Within ML-r2SCAN, ZrNbGe₂Sb₂ (P4mm) is found to have an interband ε2 at 1.25 eV of 14.1. Within ML-r2SCAN+rVV10, Sc4GeTe2Se (I4mm) is found to have an interband ε2 at 1.25 eV of 8.7. Within ML-r2SCAN, Mn₃Zn₁₀In₅Mo₄Pd₈ (P4/mmm) is found to have an interband ε2 at 1.25 eV of 31.6. Within ML-r2SCAN, Cr2MoNiNb3 (Cmcm) is found to have an interband ε2 at 1.25 eV of 47.3. Within ML-r2SCAN+rVV10, KTi3Sb5 (P6/mmm) is found to have an interband ε2 at 1.25 eV of 17.0. Within ML-r2SCAN, Y18CuAg15Pt2 (Cmmm) is found to have an interband ε2 at 1.25 eV of 11.2. Ba₂CaMg intermetallic (P4mm) was studied in ML-r2SCAN, where its interband ε2 at 1.25 eV equals 19.3. Ga₅Fe₁₀Pt₃Rh intermetallic (P6̄m2) was studied in ML-r2SCAN, where its interband ε2 at 1.25 eV equals 27.3. Within ML-r2SCAN, HfZr2Zn2 (P4/mbm) is found to have an interband ε2 at 1.25 eV of 25.3. Within ML-r2SCAN, La3IrGa (P-1) is found to have an interband ε2 at 1.25 eV of 31.2. Within ML-r2SCAN, ordered HgSe₀.₂S₀.₈ (R3m) is found to have an interband ε2 at 1.25 eV of 3.48. Within ML-r2SCAN, Ca2Mg2Ga5Si21 (Pm-3m) is found to have an interband ε2 at 1.25 eV of 9.2.